Predictions of a model fitted to DFT for possibly hypothetical materials (not simulated directly):

formula	space group	theory	formation energy [eV per atom]
SnGeSiS6	P-1, no. 2	ML-r²SCAN	-0.51
C9H13N3O4	P-1, no. 2	ML-r²SCAN+rVV10	-0.35
RbLi2NbTe4	I-42m	ML-HSE06+D3	-0.81
CoFeVO5	R-3, no. 148	ML-r²SCAN+U+rVV10	-1.85